Neural-network predictions for materials that may not exist (not simulated directly):

FeCu2Ge3Te5Se [P-1, no. 2] / ML-r2SCAN shifted to the HSE06 gap / optical constant n at 589 nm 4.3
SrLi11Cr2B3Se14 [Pnma, no. 62] / ML-r2SCAN shifted to the HSE06 gap / optical constant n at 589 nm 2.5
FeClF [P42/mmc] / ML-r2SCAN+U shifted to the HSE06 gap / optical constant n at 589 nm 1.8
SbClF8 [P-1, no. 2] / ML-r2SCAN+rVV10 shifted to the HSE06 gap / optical constant n at 589 nm 1.5
BaSrZrCrO6 [I4/mmm] / ML-r2SCAN+U shifted to the HSE06 gap / optical constant n at 589 nm 2.4
Li4AlCr3O8 [P2/m, no. 10] / ML-r2SCAN+U shifted to the HSE06 gap / optical constant n at 589 nm 2.0
RaB2O4 [Imma, no. 74] / ML-r2SCAN shifted to the HSE06 gap / optical constant n at 589 nm 1.7
NaCsSr2Cl6 [R3] / ML-r2SCAN+rVV10 shifted to the HSE06 gap / optical constant n at 589 nm 1.6